Machine-learning estimates, not calculations

{"compound": "HfO2", "space_group": "Pca21", "system": "aluminum on the hafnium site paired with lithium on the hafnium site", "method": "estimated HSE06", "remark": "shallow levels aren't counted", "transition level for -2/-4 relative to the VBM [eV]": 2.14}
{"compound": "cubic Sc2O3", "space_group": "Ia-3", "system": "La_Sc-Li_i pair", "method": "ML-predicted HSE06", "binding energy associated with La_Sc(0) + Li_i(-1) → La_Sc–Li_i(-1) [eV]": 0.51}
{"compound": "BAs", "system": "diffusing Hf interstitials [0], zinc-blende", "method": "ML-estimated HSE06", "rate-limiting migration barrier [eV]": 2.6}
{"compound": "beta-Si3N4", "space_group": "P63/m", "system": "Si atom occupying a N site paired with a Fe atom at an interstitial site", "method": "estimated HSE06", "association energy for Si_N(-1) + Fe_i(0) → Si_N–Fe_i(-1) [eV]": 0.88}
{"compound": "crystalline InGaZnO4, with Ga and Zn ordered in rows", "system": "Ag on Ga's site next to Al on Zn's site", "method": "ML-estimated HSE06", "remark": "shallow levels aren't counted", "location of ε(+1/0) above the valence band edge [eV]": 0.55}
{"compound": "wurtzite ZnO", "system": "Sr on Zn's site next to a vacancy of Zn", "method": "ML-predicted HSE06", "binding energy (positive if they attract) (between neutral defects) [eV]": 0.86}
{"compound": "ZrO2", "space_group": "P21/c", "system": "mobile interstitial Lu [+1], monoclinic", "method": "ML-predicted r2SCAN", "rate-limiting migration barrier [eV]": 2.29}
{"compound": "alpha-GaN", "system": "nearest-neighbour configuration of a single O interstitial and C occupying one Ga site", "method": "ML-HSE06", "binding energy (Fermi level at mid-gap) [eV]": 1.42}
{"compound": "rutile SnO2", "system": "In_Sn-Cu_i pair", "method": "surrogate HSE06", "Fermi-level-dependent binding energy at mid-gap [eV]": 1.21}
{"compound": "cuprite Cu2O", "system": "Lu on Cu's site next to a vacancy of Cu", "method": "ML-estimated HSE06", "binding energy in the neutral charge state [eV]": 2.24}
{"compound": "α-quartz SiO2", "system": "empty O lattice site directly beside Sn at a site normally held by Si", "method": "ML-predicted HSE06", "remark": "shallow levels aren't counted", "thermodynamic +2/0 level above the valence band [eV]": 2.13}
{"compound": "cubic In2O3", "system": "S on the O site next to a H atom at an interstitial site", "method": "estimated HSE06", "binding energy of the pair in charge state +7 [eV]": -1.63}